Estimates, from a fitted model

Columns: ML-estimated enthalpy of formation [eV/atom]; ML-estimated melting point T_m [K]; ML-estimated Debye temperature [K]
Zn2CrO5 = -1.72, 1141, 366
F$_4$KTb = -4.01, 1299, 336
CaS$_{11}$V$_4$ = -1.02, 1231, 319
La$_2$O$_7$Pt$_2$ = -2.19, 1957, 385
Mg2.5Sn0.5O4 (I41/amd) = -2.76, 2225, 667
Zn3SeO6 = -1.45, 1271, 367
Gd$_{0.9}$Ga$_{0.1}$CoO$_{2.968}$ = -2.55, 1964, 471
Na$_3$Ta$_2$ = 0.26, 920, 167
Rb$_2$ZnF$_4$ (rubidium tetrafluorozincate) = -2.91, 958, 285
GdCo$_{0.98}$Ni$_{0.02}$O$_{2.968}$ = -2.59, 2007, 457
IrW$_7$ = -0.02, 2999, 356
Mn$_{16}$S$_7$ = -0.52, 1379, 383
HgCoO2 = -0.95, 1459, 259
Na$_2$O$_9$Sn$_4$ (P-1) = -1.97, 1776, 435
AgAs$_4$CaCr$_3$ = -0.45, 1375, 274
F$_6$RhRu (R-3) = -1.80, 922, 304
EuOF = -3.81, 2060, 358
ClNNa$_4$O$_4$ = -1.37, 829, 320
NiPb$_3$ (I-42m) = 0.01, 706, 138
Cd$_2$N$_6$ (P2$_1$/c) = 0.53, 645, 234
H$_4$O$_4$Si = -1.74, 521, 456
H$_8$O$_6$Zr = -1.56, 641, 439
Eu$_2$Ge$_2$O$_7$ = -2.72, 1757, 386
Ag$_{12}$As$_4$S$_{13}$ (I-43m) = -0.16, 758, 140
Br$_4$Mo$_3$Se$_7$ = -0.52, 724, 151
AuBr$_4$Cs = -0.88, 566, 97.2
SnTe2Br6 = -0.53, 483, 127
Mn3ZnCl2O11 = -1.22, 936, 362
ClK$_4$O$_{10}$Sb$_3$ = -1.80, 1207, 317
LuPt$_6$Si$_6$ = -0.77, 1654, 303
AlZn$_3$ = -0.06, 720, 335
Se$_5$Ta = -0.46, 909, 161